Properties predicted by machine learning for possibly hypothetical materials.

[ML-DFT-r2SCAN] cubic BaPd6O8 (Fm-3m, No. 225): luminous transmittance T_lum for a 10 nm thin film = 46.8 %